Calculated results with some random noise added

- zinc-blende ZnS, Si atom at an interstitial site with charge 0: approximate HSE06 (remark: At the highest saddle the closed shell isn't the lowest electronic state) diffusion barrier (in all three dimensions) 0.19 eV
- MoS2, Sn interstitial, q = 0, bulk 2H, unpaired electrons: 2: approximate r2SCAN (remark: r2SCAN's barrier changed by -0.24 eV from the smaller supercell to the larger, so it may not be converged in the cell's size; In r2SCAN, at the lowest form, 2.0 electrons are in levels that lie above the host's conduction edge or under 0.15 eV below it, so they may be the host's, and the defect may not hold this charge there; In r2SCAN, at the highest saddle, 1.0 electrons are in levels that lie above the host's conduction edge or under 0.15 eV below it, so they may be the host's, and the defect may not hold this charge there; If the spin changes on the way, to 0 unpaired electrons, the barrier in r2SCAN could be as low as 0.82 eV) migration barrier (within the (0 0 1) plane) 1.34 eV
- BN, Ga_int^+1, zinc-blende: approximate HSE06 diffusion barrier (in all three dimensions) 5.2 eV
- Au in Fm-3m, He migration by the interstitial mechanism, fcc: approximate r2SCAN (remark: The final single points moved r2SCAN's barrier by -0.08 eV, so it depends on the k-points, or on which electronic state a run finds) migration energy (in all three dimensions) 0 eV
- HfZrO4, H on interstitial sites with charge +1, ordered ferroelectric: approximate r2SCAN migration barrier (within the (0 1 0) plane) 0.9 eV
- Y2O3 in Ia-3, zirconium migration by the interstitial mechanism, bixbyite, charge +2: approximate r2SCAN (remark: If the spin changes on the way, to 2 unpaired electrons, the barrier in r2SCAN could be as low as 2.01 eV; If the spin changes on the way, to 2 unpaired electrons, the barrier in HSE06 could be as low as 1.94 eV) migration energy (in all three dimensions) 2.09 eV
- AlAs in F-43m, migration of interstitial Zr, zinc-blende, charge +1, unpaired electrons: 3: approximate r2SCAN (remark: If the spin changes on the way, to 1 unpaired electrons, the barrier in r2SCAN could be as low as 1.82 eV) migration energy (in all three dimensions) 2.16 eV
- WSe2, Ge_i carrying total charge +2, bulk 2H: approximate r2SCAN (remark: r2SCAN's barrier changed by -0.14 eV from the smaller supercell to the larger, so it may not be converged in the cell's size) migration barrier (within the (0 0 1) plane) 0.75 eV